# A fitted model's guesses for materials that may not exist (not simulated directly)

formula & space group & theory & estimated VBM–CBM gap [eV] \\
\hline
CdZnIn$_{4}$Ge$_{2}$As$_{8}$ & C2, monoclinic & ML-rev-vdW-DF2 & 0.00 \\